According to an ML model of the study of a defect (r2SCAN, against HSE06's band edges), Mg replacing Ti in ZnTiN$_{2}$ [Pna2$_{1}$] (remark: further charges may be stable) has a defect's formation energy in mid-gap, under the growth that favours it of 2.0 eV.
According to ML-r2SCAN+rVV10, Ca$_{3}$Mg$_{3}$TlTe$_{8}$ [I4/mmm] has a shear modulus of 21 GPa.